| compound | functional | remark | work of separation [J/m^2] |
|---|---|---|---|
| two-layer TaNiTe2 | ML-r²SCAN+rVV10 | this method failed a lab check | 0.372 |